Estimates, from a fitted model

For each compound: ML-estimated formation enthalpy per atom [eV/atom]; ML-estimated melting point [K]; ML-estimated atomic volume [Å^3]; ML-estimated Debye temperature Θ_D [K]; ML-estimated bulk modulus [GPa]
LiGe2 -0.19 850 18.57 319 52
Rb4HgBr6 -1.64 730 36.8 112 12.6
Sr3O4 -2.72 1800 16.31 379 89
KRb2I3 [Pnma] -1.69 820 47.6 113 11.2
Li3Dy2Re3O15 -2.37 1200 12.69 331 74
MgH8S4Cl2 -0.57 410 16.04 236 12.5
CuRu 0.17 1500 12.82 392 210
Ru13Si4 -0.26 2000 13.21 423 278
K3CaCd3Br11 -1.59 720 32.1 146 17.6
NbAl1.04Cu0.96 -0.34 1600 14.82 417 161
Co2AuNi3 0.00 1500 12.00 349 183
Ta4CuO11 -2.82 1900 11.24 430 207
InPMo -0.34 1500 16.97 347 137
BaCa6Sb4 -1.10 1700 33.5 239 36.5
Cs2LiAlI6 -1.41 680 42.2 108 11.1
TbCd4SiB3O12 -2.43 1600 11.52 418 136
Ga9O5 -1.17 900 15.18 344 69
BiTePtCl3 -0.69 740 27.6 143 27.3
EuNi4 [I4/mmm] -0.20 1600 14.23 310 123
Al0.91Cu1.09Nb -0.31 1600 14.71 433 163
TbS3 -1.56 1400 20.9 270 57
Zr0.8Mo0.2Br3.23 -1.47 720 31.6 134 12.0
Cu2CoO4 -0.92 1300 9.97 405 146
Sb8Se9 [R-3m] -0.23 920 27.4 195 44.0